Estimates, from a fitted model

ML-estimated band gap energy [electronvolts]:
NiSc2Se4 = 0.75
Lu0.6Nd0.4VO4 = 3.58
CuIn4.7Ga0.3Se8 = 1.22
Ba2As1.61Sb0.39S5 = 2.02
Li4.1Ga0.9TeO6 = 4.73
Ge0.13Te0.2Pb0.8Se0.87 = 0.42
Cs3Bi0.94Sb1.06Br9 = 2.38
Cs2Sn0.88In0.12I5.93 = 1.21
Zn2P3BrCl6 = 3.33
K2In2.4Al0.6CuSe6 = 1.77
CsEuI3 = 2.67
Pr2YClO4 = 4.58
monoclinic HgRbPSe3 [P21/c] = 2.12
Cd0.3Mg0.7Te = 2.72
SnTl3Na15O14 = 2.53
LuMnAsO = 0.96
Rb2.88K0.12SbO3 [P213] = 3.53
Al1.42Sc0.58O3 = 6.58
AlAs0.94Bi0.06 [F-43m] = 1.91
CsTi0.27W1.73O6 = 3.31
Nd4Ge3Se12 = 1.52
CsCeGeSe4 = 2.15
Nb2K3TeSe11 = 1.51
CsYTe4S10 = 1.68